Surrogate-model predictions for possibly hypothetical materials (not simulated directly):

Calculations on Ce2Np2AlAg9S12 (space group I-4m2) with ML-r²SCAN+rVV10 yield an average electron effective mass of 2.46 m_0.
Calculations on Sc2Pt on BAs(001) with ML-r²SCAN yield an interface energy per unit area of -0.07 J m⁻².
With ML-r²SCAN, we obtain for Sr2CaHf3Ni3Ru6 (space group P1) a predicted energy band gap of 0.00 eV.
Calculations on the (0001) surface of Ti3WAl2C2 (space group P3m1) with ML-RPBE yield a DFT (RPBE) adsorption energy for Cl* of -2.76 eV.
Calculations on the β-Al1.5Ga0.5O3/β-Ga2O3 heterojunction grown on β-Ga2O3(010) with an ML model of a dielectric-dependent hybrid + spin-orbit coupling (remark: this method failed a lab check) yield a VBO (β-Al1.5Ga0.5O3 − β-Ga2O3) of -0.12 eV.
With ML-HSE, we obtain for As_Si in MgSiP2 (space group Pna2_1) (remark: further charges may be stable) an acceptor level (0/−) above E_v of 1.93 eV.
With ML-r²SCAN with HSE06 band edges, we obtain for O vacancy in Al4Zr3O12 (space group P4/nbm) (in the growth that favours it most) (remark: further charges may be stable) a defect formation energy E^f for a mid-gap Fermi level of -0.76 eV.
With ML-r²SCAN+rVV10, we obtain for ZnTeO2 (space group Pmn2_1) a bulk elastic modulus of 57 GPa.
With an ML model of a dielectric-dependent hybrid + spin-orbit coupling, we obtain for the SrSnO3/BiAl0.25Sc0.75O3 heterojunction grown on PbSnO3(001) (remark: this method failed a lab check) a CBO (BiAl0.25Sc0.75O3 − SrSnO3) of 0.49 eV.
Calculations on amorphous 63.3SiO2·25.6SnO2·7.2Al2O3·3.9Ga2O3 with ML-r²SCAN (remark: a learned potential made the glass) yield a static relative permittivity of 6.36.
With ML-r²SCAN with HSE06 band edges, we obtain for CdSe(0001) covered by Ta3Au (remark: this method failed a lab check) an n-type SBH of -0.44 eV.
Calculations on O-terminated diamond(100) covered by Mg2La with ML-r²SCAN with HSE06 band edges (remark: this method failed a lab check) yield an n-type SBH of 3.96 eV.
Calculations on the La4BiO4I(111) surface (space group Cmmm) with ML-r²SCAN yield a surface energy γ of 0.65 J m⁻².
Calculations on 1L BiOBr on an Ir(111) electrode with ML-r²SCAN+rVV10 with HSE06 band edges (remark: this method failed a lab check) yield an n-type SBH of 0.02 eV.
Calculations on Li3HoMg4Sc3AgTe12 (space group Cc) (at 300 K) with ML-r²SCAN+rVV10 yield a lattice thermal conductivity κ_pure of isotopically pure material of 1.01 W/(m K).
Calculations on monolayer MoSSe (Se side down) on Mo(110) with ML-r²SCAN+rVV10 yield a W_ad (unrelaxed) of 1.60 J m⁻².